According to ML-r²SCAN, intermetallic Nb2Pd3Zn (space group P4/mmm) has a CIE L* of 82. According to ML-r²SCAN, uranium cobalt germanide (U2CoGe3) (space group Fmmm) has a CIE L* of 75. At the ML-r²SCAN level, BaLa3CuSi4Sb2Rh5 (space group Pm) shows a CIE L* of 72. At the ML-r²SCAN level, intermetallic La3CuAu2 (space group Cmmm) shows a CIE L* of 81. At the ML-r²SCAN level, intermetallic Sr3Mg7Au4 (space group C2/m) shows a CIE L* of 89. According to ML-r²SCAN, Y2InGa8Ir2Se5 (space group P4/nmm) has a CIE L* of 71. At the ML-r²SCAN level, Zn23Be2Zr4La6P5 (space group Fm-3m) shows a CIE L* of 79. According to ML-r²SCAN, intermetallic CaPtInGa (space group Cmc21) has a CIE L* of 76. According to ML-r²SCAN, Ca3BPd8Pt5 (space group Fmm2) has a CIE L* of 81. According to ML-r²SCAN, intermetallic Ca2Ti3Zn4Ir3 (space group Pmmm) has a CIE L* of 78. According to ML-r²SCAN, ordered Zr2.5Ti0.5Pd2 (space group P4/mmm) has a CIE L* of 81. At the ML-r²SCAN level, intermetallic LaIrAl3 (space group Pm-3m) shows a CIE L* of 74.